Estimated by a model fitted to DFT

{"compound": "Im-3m W(111) on Pm-3m Cu3Au(111)", "method": "ML-r²SCAN+rVV10", "work of separation per unit area [J/m2]": 3.63}
{"compound": "B2 NdZn (110) deposited on body-centered cubic Li (100)", "method": "ML-r²SCAN+rVV10", "work of separation per unit area [J/m2]": 1.35}
{"compound": "I4/mmm WSi2(001) on Cmcm CrB(111)", "method": "ML-r²SCAN+rVV10", "work of separation per unit area [J/m2]": 3.64}
{"compound": "orthorhombic ScGe (111) deposited on cubic Si (100)", "method": "ML-r²SCAN+rVV10", "remark": "this method failed a lab check: work of separation", "work of separation per unit area [J/m2]": 1.74}